Machine-learning estimates, not calculations

According to ML-predicted r2SCAN+rVV10, HoHg(111)/Nb2AlC(0001) has a work of separation (WoS) of 3.28 J/m².
According to ML-predicted r2SCAN+rVV10, C40-type TaSi2(0001) covered by Au(001) (remark: this method has passed no lab check, and failed one on pairs that react) has an interfacial cleavage energy of 2.96 J/m².